The ML-estimated lattice thermal conductivity κ_L of potassium holmium silver telluride (KHo2Ag3Te5) is 0.66 W/(m K).